Estimates, from a fitted model

Columns: ML-estimated formation enthalpy [eV/atom]; ML-estimated volume per atom [Å³]; ML-estimated highest phonon frequency [cm⁻¹]; ML-estimated Debye θ [K]
Hf₀.₃La₀.₇H₁.₅ is -0.65 14.67 1144 310
K₂NiO₆ is -0.97 14.37 872 291
Bi₅Pt₈ is -0.19 19.91 170 178
NbNF8 is -2.19 14.73 1316 200
CsAuF₄ (cesium tetrafluoroaurate) is -1.88 20.1 570 138
K₇Sr₃CoF₁₅ is -3.29 17.55 431 325
Al2PdIr is -0.93 13.84 367 373
MoPd₈ is -0.08 14.65 214 305
CeGaSe [Pnma, orthorhombic] is -1.46 24.3 224 248
Yb₂Mg₆Ta₃P₁₁ is -0.92 19.70 426 332
Sr2Ni is -0.05 37.0 169 157
AlSeCl is -1.43 26.4 504 191
Mn5Ni3 is -0.17 12.86 286 398
Ag₂TeO₄ (silver tellurate) is -0.75 14.01 731 210
NbCr₂NiCO₇ is -2.12 10.35 1094 539
LiN₅ [P2₁/m, monoclinic] is 0.22 11.58 2349 347
Ir₀.₇Sn₀.₃O₂ is -1.11 11.06 768 449
Y5O3 is -2.44 18.39 388 386
K2Se5 is -0.63 29.8 253 173
GdFe₆Si₆ [Immm, orthorhombic] is -0.48 12.83 461 567
CaLa₃H₁₁ is -0.62 11.67 1457 427
Rh₄C₃ is 0.08 11.03 835 395
Zr₃S [Pm-3n, cubic] is -0.98 19.73 356 282
Sm₄Cr₂Ru₄Se₃O₂₆ is -2.01 13.10 884 368